Surrogate-model predictions

crystal, theory, remark, work of separation W_sep [J m-2]
Pm-3m YAg(111) on Pm-3m TiRu(100), estimated r²SCAN+rVV10, -, 3.5
Fd-3m CoCr2O4(110) on Pnma PrScO3(100), estimated r²SCAN+rVV10, -, 2.99
R-3m Ge4As2Te7(0001) on Fm-3m TbN(100), estimated r²SCAN+rVV10, -, 0.52
body-centered tetragonal In(101) on rock-salt TbAs(100), estimated r²SCAN+rVV10, -, 0.84
P-6m2 TaN(10-10) on Fd-3m Ge(110), estimated r²SCAN+rVV10, this method failed a lab check: work of separation, 1.15
tetragonal MoO2(101) on orthorhombic Ta5B6(010), estimated r²SCAN+rVV10, -, 3
α-Ti3AlC2(0001) on orthorhombic Zn2SnO4(101) [spinel (111)], estimated r²SCAN+rVV10, this method failed a lab check: work of separation, 3.23
Fm-3m Co2MnSi(110) on P-43m Cu3TaSe4(110), estimated r²SCAN+rVV10, this method failed a lab check: work of separation, 1.4
hexagonal Ru7B3(10-10) on rhombohedral IrF3(10-14), estimated r²SCAN+rVV10, this method failed a lab check: work of separation, 3.25
hexagonal NbN(10-10) on rhombohedral LiCoO2(0001), estimated r²SCAN+rVV10, this method failed a lab check: work of separation, 1.06
cubic NiMnSb(100) on hexagonal Sm(0001), estimated r²SCAN+rVV10, -, 2.83
rhombohedral CaPdF6(01-12) on α-BiNbO4(100), estimated r²SCAN+rVV10, -, 0.77
Heusler Co2FeGa(100) on rock-salt NaI(100), estimated r²SCAN+rVV10, this method failed a lab check: work of separation, 0.65
V(110) on ThO2(110) (fluorite structure), estimated r²SCAN+rVV10, this method failed a lab check: a work of adhesion's change between two substrates, 1.69
Fm-3m Ir(100) on Pnma SnSe(100), estimated r²SCAN+rVV10, this method failed a lab check: work of separation, 2.09
cubic CoAl(110) on δ-Ni2Si(100), estimated r²SCAN+rVV10, -, 3.78
TiSi2(010) (Fddd) on TaN(10-10) (P-6m2), estimated r²SCAN+rVV10, -, 2.1
Ni(111) on top of wolframite-type ZnWO4(010), estimated r²SCAN+rVV10, this method failed a lab check: a work of adhesion's change between two substrates, 1.16
Nb(110) on top of zircon-type ZrSiO4(101), estimated r²SCAN+rVV10, this method failed a lab check: a work of adhesion's change between two substrates, 1.79
CuAu(101) on top of scheelite-type PbWO4(001), estimated r²SCAN+rVV10, this method failed a lab check: a work of adhesion's change between two substrates, 0.63
orthorhombic Ba2ZnBi2(011) on orthorhombic MoO3(100), estimated r²SCAN+rVV10, -, 1.57
cubic LiZn(100) on orthorhombic AuSn4(010), estimated r²SCAN+rVV10, -, 1.55
cubic Cu3NbS4(100) on cubic SrO(100), estimated r²SCAN+rVV10, -, 0.9
L10 MnPt(110) on CsCl-type NdCd(110), estimated r²SCAN+rVV10, -, 2.83
cubic ZrN(100) on tetragonal RbAlF4(001), estimated r²SCAN+rVV10, this method failed a lab check: work of separation, 0.18
MAX-phase Ti2AlN(0001) on cubic TaIr3(110), estimated r²SCAN+rVV10, -, 5.97
NaCl-type ThGe(100) on cubic BaS(100), estimated r²SCAN+rVV10, this method failed a lab check: work of separation, 0.54
α-Mg3Sb2(10-11) on orthorhombic TaVO5(100), estimated r²SCAN+rVV10, -, 0.66
rhombohedral Y2C(10-14) on A15 Nb3Te(100), estimated r²SCAN+rVV10, -, 2.71
rutile IrO2(101) on tetragonal MnO2(100), estimated r²SCAN+rVV10, this method failed a lab check: work of separation, 3.44
AlB2-type YSi2(10-10) on rhombohedral Ba2NF(0001), estimated r²SCAN+rVV10, this method failed a lab check: work of separation, 0.96
P213 RhSi(100) on P-3m1 Ni2In3(01-11), estimated r²SCAN+rVV10, -, 2.16